Estimated by a model fitted to DFT

Y2O3 (yttrium(III) oxide) (Ia-3), Ar_i migration, bixbyite, neutral | estimated HSE06 | migration barrier: 1.68 eV
ZnSe (zinc(II) selenide) (F-43m), Sn_i migration, zinc-blende, neutral | ML-predicted HSE06 | migration barrier: 0.69 eV
YOF (R-3m), vanadium migration by the interstitial mechanism, rhombohedral, charge 0 | ML-r²SCAN | migration barrier: 1.87 eV
SiC (silicon carbide) (F-43m), diffusion of the Hf_C-V_C complex, 3C, -2 charge state | ML-predicted r²SCAN | migration barrier: 4.79 eV